Calculated results with some random noise added

rutile SnO2, Ga_Sn–V_Sn pair in the -5 charge state / approximate r2SCAN (remark: r2SCAN's barrier changed by -0.32 eV from the smaller supercell to the larger, so it may not be converged in the cell's size; The guest and the vacancy have formal charges of one sign, so they may repel, and be kept together only by the definition) / kinetic barrier to long-range diffusion (along [0 0 1]): 1.7 eV
SiC (F-43m), interstitial Be atoms in the +2 charge state, 3C / approximate r2SCAN / diffusion barrier (in all three dimensions): 2.79 eV
ZnTe (F-43m), interstitial Sn diffusion, zinc-blende, charge 0 / approximate r2SCAN / kinetic barrier to long-range diffusion (in all three dimensions): 0.36 eV
zinc-blende InP, interstitial Ni in the +1 charge state, unpaired electrons: 1 / approximate r2SCAN / diffusion barrier (in all three dimensions): 0.43 eV
zinc-blende BAs, interstitial N, q = -1 / approximate HSE06 / migration barrier (in all three dimensions): 1.66 eV
ZrO2 (P21/c), Ar interstitial with charge 0, monoclinic / approximate r2SCAN / migration barrier (within the (1 0 0) plane): 2.19 eV
Y2O3 (Ia-3), Ru interstitial, q = +2, bixbyite / approximate r2SCAN (remark: At the highest saddle the closed shell isn't the lowest electronic state; If the spin changes on the way, to 2 unpaired electrons, the barrier in r2SCAN could be as low as 3.00 eV; If the spin changes on the way, to 2 unpaired electrons, the barrier in HSE06 could be as low as 3.08 eV; If the spin changes on the way, to 4 unpaired electrons, the barrier in r2SCAN in the smaller cell could be as low as 3.35 eV) / migration barrier (in all three dimensions): 3.7 eV
BN (P63/mmc), migration of interstitial Ga, hexagonal, charge +1 / approximate HSE06 / migration enthalpy (within the (0 0 1) plane): 0.4 eV
Sc2O3, In interstitial with charge +1, bixbyite / approximate r2SCAN / rate-limiting migration barrier (in all three dimensions): 1.45 eV
ZnSe (F-43m), migration of interstitial Br, zinc-blende, charge +1 / approximate r2SCAN / energy barrier for diffusion (excluding formation) (in all three dimensions): 0.58 eV
Al2O3 (C2/m), Sn_Al-V_Al pair with charge -2, θ-phase / approximate HSE06 (remark: The r2SCAN search in the smaller supercell gave a path whose top lies 0.3 eV above this path's highest saddle in that same cell) / energy barrier for diffusion (excluding formation) (along [0 1 0]): 2.62 eV
cuprite Cu2O, interstitial Ag carrying total charge +1 / approximate r2SCAN (remark: The lowest form's or the saddle's largest moves, in the smaller cell and then in HSE06, add up to over 0.8 Å, so HSE06's value is less sure) / long-range migration barrier (in all three dimensions): 0.26 eV
quartz-type GeO2, diffusing N interstitials, q = +3 / approximate HSE06 / hopping barrier for long-range diffusion (along [0 0 1]): 0.79 eV
rutile TiO2, -4 state of Hf on the Ti site paired with a Ti vacancy / approximate HSE06 / migration energy (along [0 0 1]): 2.5 eV
Si2N2O (Cmc21), migration of interstitial Ge, orthorhombic, charge +2 / approximate r2SCAN / long-range migration barrier (along [0 0 1]): 0.73 eV
La2O3, 0 state of the C_O-V_O pair, hexagonal / approximate HSE06 / migration barrier (within the (0 0 1) plane): 0.58 eV
β-Ga2O3, Co atom at an interstitial site in charge state +1, unpaired electrons: 2 / approximate r2SCAN / long-range migration barrier (along [0 1 0]): 0.19 eV
BeO (P63mc), migration of interstitial Pt, wurtzite, charge +2 / approximate r2SCAN / migration barrier (in all three dimensions): 1.51 eV